# Properties predicted by machine learning for materials that may not exist

Formula	Space group	Method	Result
CaLa4Mg2	R-3m	ML-DFT-r2SCAN	max. plasma freq. 2.7 eV
TaB2(0001) on a cubic GeTe(100) substrate, fit 2	-	ML-r2SCAN+rVV10	minimum distance across the interface d_min 2.6 Å